Machine-learning estimates, not calculations

| Compound | Functional | Remark | Ideal work of separation [J m⁻²] |
|---|---|---|---|
| lanthanum monosulfide (100)/Cu₂ZnSiTe₄(001) junction | ML-r2SCAN+rVV10 | this method failed a lab check: work of separation | 1.1 |
| Pm-3m NdHg(110) on Fm-3m NaCl(110) | ML-r2SCAN+rVV10 | this method failed a lab check: work of separation | 0.9 |
| P6/mmm YGa2(10-11) on P-3m1 Sc2C(01-11) | ML-r2SCAN+rVV10 | - | 2 |
| P6/mmm TaB2(10-12) on R-3m RbLuO2(10-14) | ML-r2SCAN+rVV10 | this method failed a lab check: work of separation | 1.2 |
| niobium arsenide (101)/silver gallium telluride (103) junction | ML-r2SCAN+rVV10 | this method failed a lab check: work of separation | 1.6 |
| Pm-3m ScRh3(100) on P6/mmm NbB2(11-20) | ML-r2SCAN+rVV10 | - | 4.9 |
| C49-structured titanium disilicide (111)/iridium(111) interface | ML-r2SCAN+rVV10 | this method has passed no lab check, and failed one on pairs that react | 4.2 |
| P213 CoSi(100) on P42/mnm Bi2MgO6(100) | ML-r2SCAN+rVV10 | this method failed a lab check: work of separation | 3.6 |
| zirconium disilicide (021)/ilmenite-type calcium stannate (101̄4) junction | ML-r2SCAN+rVV10 | this method failed a lab check: work of separation | 1.7 |
| thorium mononitride (100)/TiRu(111) junction | ML-r2SCAN+rVV10 | - | 3.3 |
| zirconium monotelluride (101̄1)/magnesium diboride (101̄1) junction | ML-r2SCAN+rVV10 | - | 2.1 |
| platinum(110)/titanium trialuminide (001) junction | ML-r2SCAN+rVV10 | - | 5.5 |